| crystal | symmetry | method | remark | spin polarisation of current [%] |
|---|---|---|---|---|
| Ho2Ir7B3 | P6/mmm | ML-r2SCAN | 4f moments left out | 4 |
| Sr10Co5Ni4Pt4Au4 | P-1 | ML-r2SCAN | - | 30 |
| CoZr2Al8 | C2/m | ML-r2SCAN | - | 3 |
| Zr2V12N7 | P-6 | ML-r2SCAN | - | -3 |
| Zr8Ta5Mn2Nb7In2 | P4/mcc | ML-r2SCAN | - | 4 |
| U2Mo3Ge4 | P2_1/c | ML-r2SCAN | - | -31 |
| Mn2VIrPt8 | P-62m | ML-r2SCAN | - | 8 |
| Ir4Pd3Sc | I4/mmm | ML-r2SCAN | - | 4 |
| Ba4CuAs | Cm | ML-r2SCAN | - | 1 |
| Co4GeAs3 | Pm | ML-r2SCAN | - | 32 |
| RbTeNp2S4 | Cmcm | ML-r2SCAN | - | 99 |
| SrYCo17 | R3m | ML-r2SCAN | - | 80 |